A fitted model's guesses for materials that may not exist

| Compound | Symmetry | Theory | Zero-point energy [meV/atom] |
|---|---|---|---|
| Fr₃Mo₂O₆F₃ | P6₃/mmc, No. 194 | ML-r²SCAN | 54 |
| BaSb₃ | C2/m, No. 12 | ML-r2SCAN+rVV10 | 18 |
| ordered Mg₀.₂₅Zn₀.₇₅Sc₂TiO₆ | P1̄, No. 2 | ML-r²SCAN | 69 |
| GdCuS2 | P21/c | ML-r²SCAN | 33 |
| Rb2SiS3 | C2/m | ML-r2SCAN+rVV10 | 38 |
| HgPt35S36 | P6122 | ML-r²SCAN | 43 |
| Cs₇Cd₃H₁₃ | Pna2₁, No. 33 | ML-r2SCAN+rVV10 | 85 |
| Rb3BAs2 | C2/c | ML-r2SCAN+rVV10 | 30 |
| SnWO₃F₂ | Cmcm, No. 63 | ML-r2SCAN+U | 60 |
| Ca₃Ga₅ | Cmcm, No. 63 | ML-r²SCAN | 27 |
| CaBiO(BO₃) | Pnma, No. 62 | ML-r²SCAN | 80 |
| DyPdCu | F-43m | ML-r²SCAN | 21 |
| FeAlTaO₄ | Imma, No. 74 | ML-r2SCAN+U | 70 |
| SrY₂Ge₂ | I4/mmm, No. 139 | ML-r²SCAN | 24 |
| LiAl(NbO4)(OH) | P-1 | ML-r2SCAN+U | 106 |
| SbOF3 | P212121 | ML-r²SCAN | 62 |
| Au₁₂FeSi₃S₂₀ | Pm, No. 6 | ML-r2SCAN+rVV10 | 39 |
| SrCaLa₄Co₂S₅O₅ | Pnma, No. 62 | ML-r²SCAN | 42 |
| ZnNiF₅ | C2/c, No. 15 | ML-r2SCAN+U | 54 |
| K₂Ti₂O₅ | Pnna, No. 52 | ML-r²SCAN | 62 |
| Al₂ZnTe₂AsSe₃ | P1, No. 1 | ML-r2SCAN+rVV10 | 31 |
| CsIO4 | I41/a | ML-r²SCAN | 57 |
| Rb₃Cs₃SrI₈ | R3̄m, No. 166 | ML-r2SCAN+rVV10 | 12 |
| YVO4 | P4/nbm | ML-r²SCAN | 72 |